Estimates from a network trained on simulations for real and hypothetical materials.

Within ML-r²SCAN with HSE06's shift, a-NaTiLaOx (Na:Ti:La = 70:19:11) (remark: a learned potential made the glass; this method failed a lab check) is found to have an estimated Tauc gap energy E_T of 4.3 eV.